Predictions of a model fitted to DFT for known or invented materials.

Calculations on SrCa₂SiTe₄ (I4̄2m, tetragonal) with ML-DD-r²SCANH with spin-orbit coupling yield an excess of the least direct gap over the band gap by DD-r2SCANH of 0.040 eV.